Estimated by a model fitted to DFT

- Ta2Ni (211) (I4/mcm)/TbMg (100) (Pm-3m): ML-estimated r2SCAN+rVV10 work of separation 3.38 J/m²
- Nb2B3 (010) (Cmcm)/La (0001) (P6_3/mmc): ML-estimated r2SCAN+rVV10 work of separation 2.96 J/m²
- NbB2 (0001) (P6/mmm)/CdTe (111)B (F-43m): ML-estimated r2SCAN+rVV10 (remark: this method failed a lab check: work of separation) work of separation 2.67 J/m²
- Pb (111) (Fm-3m)/Mg (0001) (P6_3/mmc): ML-estimated r2SCAN+rVV10 work of separation 1.19 J/m²
- interface between Bi (0001) and LaInO3 (001) (orthorhombic perovskite type): ML-estimated r2SCAN+rVV10 (remark: this method failed a lab check: a work of adhesion's change between two substrates) work of separation 0.48 J/m²
- LiO (0001) (P6_3/mmc)/K2PtS2 (011) (Immm): ML-estimated r2SCAN+rVV10 work of separation 0.71 J/m²
- HfRu (100) (Pm-3m)/Ag2BaS2 (0001) (P-3m1): ML-estimated r2SCAN+rVV10 (remark: this method failed a lab check: work of separation) work of separation 2.03 J/m²
- TiW (110) (Fd-3m) [bcc (110)]/Nb3B4 (001) (Immm): ML-estimated r2SCAN+rVV10 work of separation 4.4 J/m²